Approximate values from a learned model for possibly hypothetical materials.

We ran ML-r²SCAN, quasi-harmonic to first order on GaB2P3 (Cc) and found that its mean linear thermal expansion coefficient at 300 K from r2SCAN is 4 ppm/°C.